Surrogate-model predictions for possibly hypothetical materials.

1. ScCo$_4$Ga$_3$ in I4/mmm, tetragonal: ML-r2SCAN shear modulus 89 GPa
2. melt-quenched amorphous Y$_{0.38}$Si$_{0.34}$La$_{0.28}$O$_{1.67}$: an ML model of a learned potential density 4.75 g/cm³
3. Sr2PtMg in P21/m, (10-1) surface: ML-RPBE adsorption energy of OH by RPBE -1.82 eV
4. melt-quenched amorphous Ti$_{0.6}$La$_{0.22}$Ta$_{0.18}$O$_{1.98}$: ML-r2SCAN+rVV10 (remark: a learned potential made the glass) Young's modulus 105 GPa